# ML estimates (not first-principles results)

According to ML-r2SCAN+rVV10 shifted to the HSE06 gap, C18H15ClTa4O2 (space group P-1) has an absorption coefficient at 589 nm from direct transitions of 0.0 per μm.
At the ML-r2SCAN+rVV10 level, Au1 K2 Te1 (space group Cmcm) shows a density of 4.81 g cm⁻³.